# Output of a DFT surrogate for real and hypothetical materials

ML-r2SCAN+rVV10 gives non-crystalline As31Se54S15 (remark: a learned potential made the glass) a ρ of 4.08 g cm⁻³. ML-r2SCAN+rVV10 gives amorphous S70C25Ge5 oxide (remark: a learned potential made the glass) a ρ of 2.93 g cm⁻³. ML-r2SCAN+rVV10 gives amorphous Ti68Ge20Mo12 oxide (remark: a learned potential made the glass) a ρ of 4.14 g cm⁻³. ML-r2SCAN+rVV10 gives non-crystalline Si0.61Al0.35Ca0.04O1.19N0.397 (remark: a learned potential made the glass) a ρ of 2.75 g cm⁻³. ML-r2SCAN+rVV10 predicts that amorphous Al81Sn19 oxynitride with 70% N (remark: a learned potential made the glass) has a ρ of 4.00 g cm⁻³. ML-r2SCAN+rVV10 predicts that non-crystalline 61.3Al2O3·21ZrO2·17.7HfO2 (remark: a learned potential made the glass) has a ρ of 4.44 g cm⁻³. ML-r2SCAN+rVV10 gives amorphous Al42Ti40Hf18 oxide (remark: a learned potential made the glass) a ρ of 4.87 g cm⁻³. ML-r2SCAN+rVV10 predicts that non-crystalline 60.9SiO2·30.4TiO2·8.7Ta2O5 (remark: a learned potential made the glass) has a ρ of 3.45 g cm⁻³. ML-r2SCAN+rVV10 predicts that non-crystalline Sn33Sb12Te37Se18 (remark: a learned potential made the glass) has a ρ of 5.81 g cm⁻³. ML-r2SCAN+rVV10 gives non-crystalline 48.4ZnO·24.2In2O3·27.3SnO2 (remark: a learned potential made the glass) a ρ of 6.45 g cm⁻³. ML-r2SCAN+rVV10 gives amorphous Hf35Al34La20Ta11 oxide (remark: a learned potential made the glass) a ρ of 6.87 g cm⁻³. ML-r2SCAN+rVV10 predicts that non-crystalline 75.4Ta2O5·24.6SiO2 (remark: a learned potential made the glass) has a ρ of 6.73 g cm⁻³.